Calculated results with some random noise added

| crystal | space group | case | method | remark | result |
|---|---|---|---|---|---|
| α-Al2O3 | - | complex of C substituting for Al and Zr replacing an Al atom | approximate HSE06 | C_Al–Zr_Al(0) has rearranged away from the named sites | binding energy (positive if they attract) (between neutral defects) 3.13 eV |
| monoclinic ZrO2 | - | missing oxygen atom beside scandium substituting for zirconium | approximate HSE06 | - | binding energy of the complex formed via Sc_Zr(-1) + v_O(0) → Sc_Zr–v_O(-1) 0.15 eV |
| monoclinic HfO2 | - | C_O-Ta_Hf complex | approximate HSE06 | - | transition level for +3/+2 relative to the VBM 2.76 eV |
| w-AlN | - | Ge in place of one Al atom paired with a Sc atom occupying an Al site | approximate HSE06 | some electrons of Ge_Al–Sc_Al(-2) may be the host's own | binding energy (attraction positive) for Ge_Al(-1) + Sc_Al(0) + e⁻ → Ge_Al–Sc_Al(-2) 0.2 eV |
| 4H-SiC | - | Ga at a Si site beside Cl in place of one C atom | approximate HSE06 | - | E_C − ε(+1/0) 0.92 eV |
| diamond cubic Si | Fd-3m | Ga on the Si sublattice with the F_i defect as its nearest neighbour | approximate HSE06 | - | binding energy (positive if they attract) (between neutral defects) 2.32 eV |
| β-Ga2O3 | - | Ca on Ga's site next to Zr on Ga's site | approximate HSE06 | - | binding energy evaluated at mid-gap 0.86 eV |
| HfZrO4 | Pc | La_Zr-V_O complex, an ordered alloy | approximate HSE06 | - | binding energy (positive if they attract) (La_Zr(0) + v_O(+2) → La_Zr–v_O(+2)) 0.79 eV |